Values estimated by a neural network for possibly hypothetical materials:

We ran ML-r²SCAN with HSE06 band edges on N on O's site in Mg2SiO4 (Imma) (in the growth that favours it most) (remark: further charges may be stable) and found that its ΔEf(q = -1) with the Fermi energy at the VBM is 5.96 eV.

We ran ML-r²SCAN with HSE06 band edges on interstitial O in Ba3Ti2O7 (I4/mmm) (in the growth that favours it most) (remark: further charges may be stable) and found that its ΔEf(q = -1) with the Fermi energy at the VBM is 4.36 eV.

When Au vacancy in In4Te7Au8Se (C2) (in the growth that favours it most) is calculated with ML-r²SCAN+rVV10 with HSE06 band edges (remark: further charges may be stable), the ΔEf(q = -1) with the Fermi energy at the VBM is 0.72 eV.

When the Br(S) defect in Ag2HgSiS4 (I-42m) (in the growth that favours it most) is calculated with ML-r²SCAN with HSE06 band edges (remark: further charges may be stable), the ΔEf(q = -1) with the Fermi energy at the VBM is 2.95 eV.

We ran ML-r²SCAN with HSE06 band edges on the Vac(O) defect in yttrium borate (R-3c) (in the growth that favours it most) (remark: further charges may be stable) and found that its ΔEf(q = -1) with the Fermi energy at the VBM is 8.23 eV.

We ran ML-r²SCAN with HSE06 band edges on the Fe(S) defect in AgGaSiS4 (I-4) (in the growth that favours it most) (remark: further charges may be stable) and found that its ΔEf(q = -1) with the Fermi energy at the VBM is 4.20 eV.

When C on Sb's site in AlSbTe3 (R3m) (in the growth that favours it most) is calculated with ML-r²SCAN+rVV10 with HSE06 band edges (remark: further charges may be stable), the ΔEf(q = -1) with the Fermi energy at the VBM is 3.00 eV.

We ran ML-r²SCAN with HSE06 band edges on Sm on Ti's site in CaSc2TiO6 (R3) (in the growth that favours it most) (remark: further charges may be stable) and found that its ΔEf(q = -1) with the Fermi energy at the VBM is 3.90 eV.